| compound | space group | functional | elastic stiffness constant C44 [GPa] |
|---|---|---|---|
| BaAuBiGa | No. 63 | ML-r2SCAN+rVV10 | 21.6 |
| Rb2PdI2Br4 | I4/mmm | ML-r2SCAN+rVV10 | 7.3 |